# Approximate values from a learned model for known or invented materials

With ML-DFT (r2SCAN), we obtain for Lu₁₄Ta₂In₇As₇Se [R3m] a stiffness coefficient c33 of 130 GPa. With ML-DFT (r2SCAN), we obtain for Ga₅CuAl₆ [Cmmm] a stiffness coefficient c33 of 108 GPa.